About these data: all values are estimated by a machine-learned model of the named method and are neither calculated nor measured. Some random noise has been added.

The ML-estimated r²SCAN data give the dopant segregation energy for a single S atom replacing Si at the interface that SiGe(001) forms with a-HfO1.22N0.52 (remark: an idealized interface; a learned potential made the glass) as -1.79 eV.
Checked the ML-estimated r²SCAN segregation energy (best interface site versus semiconductor bulk, negative values favour pile-up) for Se on a host lattice site placed at the ZrGe2-on-SiGe(110) interface (remark: an idealized interface) and got about -2.0 eV.
With exchange and correlation described by ML-estimated r²SCAN, the dopant segregation energy for an extra Nb atom between lattice sites sitting between the Be film and the Si(110) surface (remark: an idealized interface) is -2.03 eV.
Within the ML-estimated r²SCAN approximation, the segregation energy (best interface site versus semiconductor bulk, negative values favour pile-up) for an extra Al atom between lattice sites at the boundary between Ge(111) and a film of Pd2Ge (remark: an idealized interface) takes the value -3.1 eV.
In the case of Cr at an interstitial site at the interface of TiOs (relaxed from COD 1537945) on Si(111) (remark: an idealized interface), the energy of segregation (dopant at the optimal interface site minus dopant in the semiconductor) from ML-estimated r²SCAN is -1.9 eV.
The value we adopt for the ML-estimated r²SCAN bulk-to-interface transfer energy (dopant energy at the best interface site minus that in the semiconductor) of the C_i defect at the interface that Si(001) forms with PdAs2 (remark: an idealized interface) is about -1.8 eV.
Our ML-estimated r²SCAN estimate of the interface segregation energy for an extra Ta atom between lattice sites at the Si(110) face beneath a layer of VSi2 (remark: an idealized interface) is -2.0 eV.
Applied to one Mn atom in an interstitial position at the interface of SiGe(001) with an overlayer of a-Al0.9Mg0.1O1.45 (remark: an idealized interface; a learned potential made the glass), ML-estimated r²SCAN gives the interfacial segregation energy (energy at the preferred interface site, taking the semiconductor interior as zero) as 0.2 eV.
In this work, the interfacial segregation energy (energy at the preferred interface site, taking the semiconductor interior as zero) for Zn substituting for Si at the interface that Si(110) forms with Ni2Ge (remark: an idealized interface) at the ML-estimated r²SCAN level is -2.0 eV.
The predicted interfacial dopant segregation energy for ErZn12 on SiGe(110) with interstitial vanadium at the interface (remark: an idealized interface), using ML-estimated r²SCAN, is -1.7 eV.
The dopant segregation energy that ML-estimated r²SCAN assigns to a single Ge atom replacing Si located at the Si(111)/Pt boundary (remark: an idealized interface) is about 0.01 eV.
Question: For N at an interstitial site at the interface of Si(110) with an overlayer of Er3Si5 (AlB2 type with ordered vacancies) (remark: an idealized interface), what is the segregation energy per atom (most stable interface position minus a position inside the semiconductor) in ML-estimated r²SCAN? Answer: -2.5 eV.
